# Estimates from a network trained on simulations for materials that may not exist

Q: What does an ML model of a dielectric-dependent hybrid+SOC give for the junction between SrHfO<sub>3</sub> and Sr<sub>0.5</sub>Ca<sub>0.5</sub>Hf<sub>0.75</sub>Sn<sub>0.25</sub>O<sub>3</sub>, pseudomorphic on LaLuO<sub>3</sub>(001) (remark: this method failed a lab check)?
A: The electron barrier from the first layer into the second is -0.04 eV.

Task: estimate the ML-r2SCAN+rVV10 result for the (112) surface of Sr3NbO5 (space group P4/mmm).
Answer: work function 2.33 eV

Q: What does ML-DFT (r2SCAN) give for crystalline MoNbN2 on amorphous Al2O3 (remark: a learned potential made the glass; this method failed a lab check)?
A: The effective work function is 3.57 eV.

Task: estimate the ML-DFT (r2SCAN) result for amorphous Fe<sub>0.7</sub>Ta<sub>0.14</sub>B<sub>0.16</sub> (remark: a learned potential made the glass; the modulus is about 15% above a fully relaxed glass's).
Answer: Young's modulus 167 GPa

Task: estimate the ML-DFT (r2SCAN) result for Ca<sub>2</sub>Hg<sub>7</sub> (space group P-3m1).
Answer: estimated band gap 0.00 eV

Task: estimate the ML-DFT (r2SCAN) result for Mn2Cr3GaMoSe8S2 (space group R-3m).
Answer: estimated band gap 0.31 eV

Q: What does ML-hybrid DFT (HSE06) give for Cr on Mg's site in MgZnS2 (space group Pna21) (remark: further charges may be stable)?
A: The transition level above valence band (+1/0) is 1.14 eV.

Task: estimate the ML-DFT (r2SCAN) result for Na<sub>3</sub>HTe (space group Pm-3m).
Answer: shear modulus 20.2 GPa

Task: estimate the ML-DFT (r2SCAN) result for a Sr<sub>3</sub>Si<sub>4</sub>P<sub>6</sub>(013) slab (space group P2<sub>1</sub>/m) (from the bulk band edges).
Answer: ionization potential 3.79 eV

Q: What does ML-r2SCAN+rVV10 give for amorphous Ti<sub>0.65</sub>Ba<sub>0.18</sub>Nb<sub>0.17</sub>O<sub>1.905</sub> (remark: a learned potential made the glass)?
A: The formation energy is -3.28 eV/atom.

Task: estimate the ML-DFT (r2SCAN) result for the a-SiO<sub>2</sub>/a-HfO<sub>2</sub> interface with Lu–Mg oxide interlayer (cation ratio 50:50) (remark: a learned potential made the glass; this method failed a lab check; the HfO2 is largely crystalline).
Answer: threshold shift -0.292 V

Q: What does ML-r2SCAN+rVV10 give for a Zr<sub>4</sub>CS(31-2) slab (space group C2/m)?
A: The work function is 3.58 eV.